Machine-learning estimates, not calculations

ML-estimated r2SCAN+rVV10 run on cubic CuAu₃(110) on an orthorhombic Ca₃SiO(100) substrate (remark: this method failed a lab check: work of separation) finished: work per unit area to separate the interface into two free surfaces = 2.47 J m-2
ML-estimated r2SCAN+rVV10 run on cubic BaMoO₃(100) on a tetragonal titanium diantimonide (112) substrate finished: work per unit area to separate the interface into two free surfaces = 1.66 J m-2
ML-estimated r2SCAN+rVV10 run on hexagonal PtSb(101̄0) on an orthorhombic YGe(001) substrate finished: work per unit area to separate the interface into two free surfaces = 1.79 J m-2
ML-estimated r2SCAN+rVV10 run on cubic nickel monoaluminide (110) on a monoclinic titanium monoxide (201) substrate finished: work per unit area to separate the interface into two free surfaces = 2.32 J m-2